## SrBiGaSiO6 in P21/c
ML-hybrid DFT (HSE06) results
estimated bandgap: 4.89 eV

## AgIn₃As₂S₂(211) slab in #115, from the bulk band edges
ML-r2SCAN+rVV10 results
ionization potential (IP): 5.33 eV

## CuZn(110) on MgF2(101) (rutile structure)
ML-r2SCAN+rVV10 with HSE06 band edges results
n-SBH: 3.25 eV

## 1L-BiOBr supported on PdTe₂
ML-r2SCAN+rVV10 with HSE06 band edges results
remark: this method failed a lab check
n-SBH: -0.07 eV

## Ta host with Tc solute at T = 850 K
ML-DFT (r2SCAN) results
segregation free energy at grain boundaries (ΔF_seg): -0.18 eV

## RhH₃(0001) slab in #164
ML-DFT (r2SCAN) results
vacuum work function: 5.55 eV

## K₂Rb₅Ag₃O₂ in #139
ML-DFT (r2SCAN) results
effective hole mass: 1.49 m_0

## amorphous Si₂₈Te₂₀Se₅₂
ML-r2SCAN+rVV10 results
remark: a learned potential made the glass
elastic modulus: 12.6 GPa

## Sc₂AlZn₆ in #191
ML-DFT (r2SCAN) results
estimated bandgap: 0.00 eV

## Pt₃PbO₈ in #166, temperature: 300
ML-DFT (r2SCAN) results
r2SCAN-BTE orientationally averaged lattice thermal conductivity at 300 K in the isotopically pure limit: 41 W m⁻¹ K⁻¹

## LiGeSe2 in Ama2
ML-DFT (r2SCAN) results
ΔH_f: -0.71 eV/atom

## Sc₂CrNi₅B₂ in #127
ML-DFT (r2SCAN) results
B_0: 173 GPa

## Sr₂Rh₄WSb₃ in #115, neutral Sr vacancy (V_{Sr}), Sr-rich
ML-DFT (r2SCAN) results
formation energy E_f: 3.14 eV

## Mo in Im-3m, dilute Ba solute
ML-DFT (r2SCAN) results
E_sol relative to the pure solute element: 6.23 eV

## cubic ScPt₃(100) on a rock-salt LuN(100) substrate
ML-r2SCAN+rVV10 with HSE06 band edges results
remark: this method failed a lab check
n-SBH: 0.19 eV

## tetragonal CuAlSe₂(101)/stannite Cu₂CdGeTe₄(110) heterojunction, fit 2
ML-r2SCAN+rVV10 with HSE06 band edges results
valence band offset of CuAlSe₂ with respect to Cu₂CdGeTe₄: -0.59 eV

## AlPt2Zn2 in P4/mmm, (101) surface
ML-DFT (r2SCAN) results
vacuum work function: 4.58 eV

## Cu₃Se₂/ZnSe(110) metal-semiconductor junction
ML-DFT (r2SCAN) results
interfacial energy: 0.58 J m⁻²

## RbRhF₆ in #2, Rb and Rh on each other's sites, charge: 0
ML-DFT (r2SCAN) results
energy required to interchange two atoms on nearby lattice sites: 4.52 eV

## orthorhombic GeS(100)/rhombohedral NaScO₂(101̄1) heterojunction
ML-r2SCAN+rVV10 with HSE06 band edges results
valence band offset of GeS with respect to NaScO₂: 2.18 eV

## amorphous Si57Ti26N17
ML-DFT (r2SCAN) results
remark: a learned potential made the glass; the modulus is about 15% above a fully relaxed glass's
elastic modulus: 138 GPa

## amorphous W₀.₇₆Mg₀.₂₄O₁.₃₉₄N₀.₇₅₁
ML-r2SCAN+rVV10 results
remark: a learned potential made the glass
formation energy E_f: -1.81 eV/atom

## YBiHf₂O₇ in #9
ML-DFT (r2SCAN) results
average linear thermal expansivity at T = 300 K: 6.1 ppm/°C

## Y₃Ni₂IrBi₃ in #189
ML-DFT (r2SCAN) results
ω_p: 2.45 eV

## KAgTiF₆ in #149
ML-DFT (r2SCAN) results
effective hole mass: 45 m_0

## fcc Cu(100) with a Ruddlesden-Popper Ba₂ZrS₄(001) overlayer, fit 4
ML-r2SCAN+rVV10 results
remark: this method failed a lab check
work per unit area to separate the interface into two free surfaces: 1.18 J m⁻²

## amorphous 35.1Al₂O₃·47.3TiO₂·17.6Nb₂O₅
ML-DFT (r2SCAN) results
remark: a learned potential made the glass
static dielectric constant ε_0: 17.3

## GaP covered by amorphous Al₀.₉Nb₀.₁O₁.₆
ML-r2SCAN with hybrid band edges results
remark: a learned potential made the glass; this method failed a lab check
conduction band offset (barrier for electrons): 1.43 eV

## GaP in F-43m, P on Ga's site
ML-r2SCAN with HSE06 band edges results
remark: further charges may be stable
(0/1+) donor level above the valence band: 1.26 eV

## bct indium metal, dilute Ir solute
ML-DFT (r2SCAN) results
E_sol relative to the pure solute element: 0.75 eV

## ThHf₂O₆ in #15, at T = 300 K
ML-DFT (r2SCAN) results
isotopically pure lattice thermal conductivity: 6.6 W m⁻¹ K⁻¹

## ZnMnF₄ in #14
ML-hybrid DFT (HSE06) results
clamped-ion dielectric permittivity ε(∞): 2.28